Estimated by a model fitted to DFT

| Crystal | Method | Work of separation [J/m²] |
|---|---|---|
| MnAl(001) on top of Mo₂B(211) | ML-predicted r2SCAN+rVV10 | 4.3 |